B2As in Fddd; ML-r2SCAN shifted to the HSE06 gap; photovoltaic efficiency limit of a 0.5 μm film from direct optical transitions 5 %
Cs2CaYbSb2 in P-4m2, No. 115; ML-r2SCAN+rVV10 shifted to the HSE06 gap; photovoltaic efficiency limit of a 0.5 μm film from direct optical transitions 21 %
Rb2CeBr2H4 in I4/mmm, No. 139; ML-r2SCAN+rVV10 shifted to the HSE06 gap; photovoltaic efficiency limit of a 0.5 μm film from direct optical transitions 3 %
K2TeSe4 in C2/m, No. 12; ML-r2SCAN+rVV10 shifted to the HSE06 gap; photovoltaic efficiency limit of a 0.5 μm film from direct optical transitions 24 %
Fr2Li2PuO4 in C2/m, No. 12; ML-r2SCAN shifted to the HSE06 gap; photovoltaic efficiency limit of a 0.5 μm film from direct optical transitions 1 %
BiSnI5 in C2/c; ML-r2SCAN shifted to the HSE06 gap; photovoltaic efficiency limit of a 0.5 μm film from direct optical transitions 13 %
C3H6I4N3O2Ta3 in Cmc21; ML-r2SCAN+rVV10 shifted to the HSE06 gap; photovoltaic efficiency limit of a 0.5 μm film from direct optical transitions 17 %
CsB(OH)4 in P-3m1, No. 164; ML-r2SCAN+rVV10 shifted to the HSE06 gap; photovoltaic efficiency limit of a 0.5 μm film from direct optical transitions 0 %
Na3YTa2O8 in P-3m1, No. 164; ML-r2SCAN shifted to the HSE06 gap; photovoltaic efficiency limit of a 0.5 μm film from direct optical transitions 0 %
CoO2F2 in I4_1/acd, No. 142; ML-r2SCAN+rVV10 shifted to the HSE06 gap; photovoltaic efficiency limit of a 0.5 μm film from direct optical transitions 0 %
BaNa3Tl3Cu6F26 in I422; ML-r2SCAN shifted to the HSE06 gap; photovoltaic efficiency limit of a 0.5 μm film from direct optical transitions 0 %
Ga2PoGe3S7 in C222_1, No. 20; ML-r2SCAN+rVV10 shifted to the HSE06 gap; photovoltaic efficiency limit of a 0.5 μm film from direct optical transitions 20 %
Cs2Tl2HgO4 in P-1, No. 2; ML-r2SCAN+rVV10 shifted to the HSE06 gap; photovoltaic efficiency limit of a 0.5 μm film from direct optical transitions 9 %
ZnSc2CrO6 in C2/m; ML-r2SCAN+U shifted to the HSE06 gap; photovoltaic efficiency limit of a 0.5 μm film from direct optical transitions 12 %
Na2AlGaTe4 in I-4, No. 82; ML-r2SCAN+rVV10 shifted to the HSE06 gap; photovoltaic efficiency limit of a 0.5 μm film from direct optical transitions 7 %
RbHBrF in Cm; ML-r2SCAN+rVV10 shifted to the HSE06 gap; photovoltaic efficiency limit of a 0.5 μm film from direct optical transitions 0 %
Zn2AlTaO6 in P2_1/m, No. 11; ML-r2SCAN+U shifted to the HSE06 gap; photovoltaic efficiency limit of a 0.5 μm film from direct optical transitions 0 %
LiSb2AgO4 in P4/mmm, No. 123; ML-r2SCAN shifted to the HSE06 gap; photovoltaic efficiency limit of a 0.5 μm film from direct optical transitions 8 %
Cu2HfCl8 in C2/m, No. 12; ML-r2SCAN+rVV10 shifted to the HSE06 gap; photovoltaic efficiency limit of a 0.5 μm film from direct optical transitions 5 %
plutonium(III) fluoride in P6_3/mmc, No. 194; ML-r2SCAN shifted to the HSE06 gap; photovoltaic efficiency limit of a 0.5 μm film from direct optical transitions 0 %
Cu2BeSiS4 in I-42m, No. 121; ML-r2SCAN shifted to the HSE06 gap; photovoltaic efficiency limit of a 0.5 μm film from direct optical transitions 5 %
La3ScAl2O9 in P-3m1, No. 164; ML-r2SCAN shifted to the HSE06 gap; photovoltaic efficiency limit of a 0.5 μm film from direct optical transitions 0 %
Sn5Br6O4 in P4/mmm, No. 123; ML-r2SCAN+rVV10 shifted to the HSE06 gap; photovoltaic efficiency limit of a 0.5 μm film from direct optical transitions 12 %
KRbSnF6 in Pna2_1, No. 33; ML-r2SCAN shifted to the HSE06 gap; photovoltaic efficiency limit of a 0.5 μm film from direct optical transitions 0 %